# Output of a DFT surrogate for real and hypothetical materials (not simulated directly)

[ML-r2SCAN+rVV10 with HSE06 band edges] orthorhombic BiInO3(100) contacted by tetragonal ZrH2(101) (remark: this method failed a lab check): n-type Schottky barrier height = 1.38 eV
[ML-r2SCANh] Ag3Nb4NaS12 (space group P2_1, no. 4) (remark: without LO-TO splitting): highest Γ-point phonon frequency = 450 cm-1
[ML-DFT (r2SCAN)] crystalline OsPtN2 in contact with a-Al2O3, interfacial oxygen 7 nm⁻² (remark: a learned potential made the glass): rigid work of separation = 2.24 J/m²
[ML-DFT (r2SCAN)] CuAs2O6 (space group P2_1/c, no. 14), (011)-oriented surface: E_surf = 0.66 J/m²
[ML-r2SCAN+rVV10 with HSE06 band edges] Au(111) contact to 1L-WSSe (Se side down) (remark: this method failed a lab check): n-type Schottky barrier height = 1.15 eV
[ML-r2SCAN+rVV10] PdRb2I2F4 (space group I4/mmm, no. 139), (101)-oriented surface: E_vac − E_VBM = 5.76 eV
[ML-DFT (r2SCAN)] Co34Ni37B29 glass (remark: a learned potential made the glass): density = 8.11 g/cm^3
[ML-DFT (r2SCAN)] MnTaB3 (space group Cmcm, no. 63): Drude plasma frequency = 3.49 eV
[ML-DFT (r2SCAN)] Ir5Y2 (space group P-6, no. 174), (21-30)-oriented surface: work function φ = 3.84 eV
[an ML model of a dielectric-dependent hybrid + spin-orbit coupling] NaSbO3–KTa0.5Sb0.5O3 heterointerface on LSAT(001) (remark: this method failed a lab check): band offset VBM(NaSbO3) − VBM(KTa0.5Sb0.5O3) = -0.21 eV
[ML-r2SCAN with HSE06's shift] amorphous Zr39N38La23 oxide (remark: a learned potential made the glass; this method failed a lab check): predicted Tauc band gap = 4.25 eV
[ML-RPBE] V6H5 (space group Ibam, no. 72), (110)-oriented surface: energy of adsorption of CO (GGA-RPBE) = -2.13 eV
[ML-r2SCAN+rVV10] LaOI (2L) (remark: this method failed a lab check): work of separation W_sep = 0.257 J/m²
[ML-r2SCAN+rVV10 with HSE06 band edges] Fm-3m GeTe(100) on Pnma Mg2SiO4(101): band offset VBM(GeTe) − VBM(Mg2SiO4) = 3.37 eV
[ML-r2SCAN with HSE06 band edges] In2BTe2S3N2 (space group C2, no. 5), Vac_In defect, growth conditions most conducive to defect formation (remark: further charges may be stable): energy of defect formation with the Fermi level at the gap centre = 1.79 eV
[ML-r2SCAN+rVV10] ScMgNaTe3 (space group R3m, no. 160), (10-11)-oriented surface, from the bulk band edges: E_vac − E_VBM = 4.86 eV
[ML-DFT (PBEsol)] NiV2Ge (space group P4/mmm, no. 123): shear modulus = 78 GPa
[ML-DFT (PBEsol)] Sc4Sb3As (space group Pmn2_1, no. 31): resistivity ρ at 300 K = 29.5 uOhm cm
[ML-DFT (r2SCAN)] AgF2 (space group Cmc21): ΔHf = -1.26 eV/atom
[ML-DFT (r2SCAN)] Ga13Mn2 (space group P-1, no. 2): shear modulus = 28.9 GPa
[ML-r2SCAN+rVV10] amorphous Hf59In3Se38 (remark: a learned potential made the glass): elastic modulus = 89 GPa
[ML-DFT (r2SCAN)] PuTh2O6 (space group Pca2_1, no. 29): ΔHf = -3.90 eV/atom
[ML-r2SCAN+rVV10] Sc4MgZr (space group C2/m), (131) surface: E_surf = 1.36 J/m²
[an ML model of a learned potential] amorphous 80SiO2–20SrO (mol%): density = 2.69 g/cm^3